Surrogate-model predictions

Task: estimate the ML-predicted r2SCAN+rVV10 result for tetragonal CaHI(001)/cubic GaP(111)B.
Answer: work of separation 0.23 J/m²

Task: estimate the ML-predicted r2SCAN+rVV10 result for trigonal Nd₂O₂Se(011̄1)/cubic ZnS(110).
Answer: work of separation 0.71 J/m²

Q: What does ML-predicted r2SCAN+rVV10 give for rhombohedral Ni₃S₂(101̄1)/tetragonal SnF₄(001) (remark: this method failed a lab check: work of separation)?
A: The work of separation is 0.66 J/m².

Q: What does ML-predicted r2SCAN+rVV10 give for rhombohedral Pd₂₀Te₇(011̄2)/tetragonal FePt(001)?
A: The work of separation is 3.41 J/m².

Q: What does ML-predicted r2SCAN+rVV10 give for CsCl-type HoHg(100)/monoclinic TiS₃(001) (remark: this method failed a lab check: work of separation)?
A: The work of separation is 3.47 J/m².

Task: estimate the ML-predicted r2SCAN+rVV10 result for P6/mmm ThNi2(10-11) on C2/m Nb6C5(110).
Answer: work of separation 3.47 J/m²

Task: estimate the ML-predicted r2SCAN+rVV10 result for cubic Sc₃InN(111)/cubic CoSi₂(111).
Answer: work of separation 3.3 J/m²

Q: What does ML-predicted r2SCAN+rVV10 give for rock-salt TbTe(100)/orthorhombic RuSb₂(010) (remark: this method failed a lab check: work of separation)?
A: The work of separation is 1.21 J/m².

Task: estimate the ML-predicted r2SCAN+rVV10 result for Fm-3m TaN(100) on I41/amd ZrSiO4(110) (remark: this method failed a lab check: work of separation).
Answer: work of separation 1.43 J/m²

Task: estimate the ML-predicted r2SCAN+rVV10 result for P63/m Ti3Se4(11-20) on Cmcm TiSi2(010).
Answer: work of separation 1.89 J/m²

Q: What does ML-predicted r2SCAN+rVV10 give for orthorhombic KO(110)/orthorhombic LaInO₃(100)?
A: The work of separation is 0.88 J/m².

Q: What does ML-predicted r2SCAN+rVV10 give for hexagonal Pd₂Si(101̄0)/orthorhombic AlGaN₂(010) [wurtzite (10-10)] (remark: this method failed a lab check: work of separation)?
A: The work of separation is 2.33 J/m².

Q: What does ML-predicted r2SCAN+rVV10 give for I4/mmm Bi2O2Te(101) on P2/c GdTaO4(010)?
A: The work of separation is 0.43 J/m².

Q: What does ML-predicted r2SCAN+rVV10 give for cubic LaPb₃(100)/hexagonal Sr(101̄0)?
A: The work of separation is 1.43 J/m².

Q: What does ML-predicted r2SCAN+rVV10 give for trigonal Ta₂C(011̄1)/hexagonal InN(112̄0) (remark: this method failed a lab check: work of separation)?
A: The work of separation is 3.03 J/m².

Q: What does ML-predicted r2SCAN+rVV10 give for R-3c TeO3(01-12) on P21 Te2O5(001)?
A: The work of separation is 2.12 J/m².

Q: What does ML-predicted r2SCAN+rVV10 give for rhombohedral RbTmO₂(101̄4)/cubic Cu₃VS₄(110)?
A: The work of separation is 1.01 J/m².

Q: What does ML-predicted r2SCAN+rVV10 give for hexagonal BN(0001)/cubic BeSe(111)A?
A: The work of separation is 0.38 J/m².

Task: estimate the ML-predicted r2SCAN+rVV10 result for Ibam Ti6Ge5(010) on C2/m Ni3Sn4(100).
Answer: work of separation 2.59 J/m²

Q: What does ML-predicted r2SCAN+rVV10 give for C2/m TaAs2(20-1) on F-43m NiMnSb(110)?
A: The work of separation is 1.97 J/m².

Q: What does ML-predicted r2SCAN+rVV10 give for P63/mmc Ti(10-10) on Cmc21 MoP2(010)?
A: The work of separation is 4.21 J/m².

Task: estimate the ML-predicted r2SCAN+rVV10 result for tetragonal TaP(001)/tetragonal CdSnP₂(110) (remark: this method failed a lab check: work of separation).
Answer: work of separation 3.26 J/m²

Q: What does ML-predicted r2SCAN+rVV10 give for hexagonal Ru(101̄1)/bcc Na(110)?
A: The work of separation is 1.67 J/m².

Q: What does ML-predicted r2SCAN+rVV10 give for tetragonal Ta₂Ni(101)/L12 ThRh₃(100)?
A: The work of separation is 5.56 J/m².

Task: estimate the ML-predicted r2SCAN+rVV10 result for P-4m2 AlGaAs2(100) [zincblende (110)] on Fm-3m Ba2MgWO6(111).
Answer: work of separation 1.08 J/m²

Q: What does ML-predicted r2SCAN+rVV10 give for L12 Ni₃Si(110)/rhombohedral Ni₃Se₂(101̄1)?
A: The work of separation is 2.51 J/m².

Q: What does ML-predicted r2SCAN+rVV10 give for D022 NbGa₃(101)/rhombohedral Al₂O₃(011̄2) (remark: this method failed a lab check: work of separation)?
A: The work of separation is 1.05 J/m².

Q: What does ML-predicted r2SCAN+rVV10 give for cubic V₃Si(111)/MAX-phase Zr₂InN(0001)?
A: The work of separation is 4.16 J/m².

Q: What does ML-predicted r2SCAN+rVV10 give for orthorhombic Y₃Ge₅(001)/tetragonal TaP(001)?
A: The work of separation is 3.56 J/m².

Q: What does ML-predicted r2SCAN+rVV10 give for rhombohedral PdCoO₂(011̄2)/rhombohedral Tl₂O(0001) (remark: this method failed a lab check: work of separation)?
A: The work of separation is 0.77 J/m².

Q: What does ML-predicted r2SCAN+rVV10 give for Fm-3m ErAs(100) on Pnma BaCl2(100) (remark: this method failed a lab check: work of separation)?
A: The work of separation is 0.58 J/m².

Task: estimate the ML-predicted r2SCAN+rVV10 result for P63/mmc CuS(0001) on Im-3m W(100).
Answer: work of separation 4.48 J/m²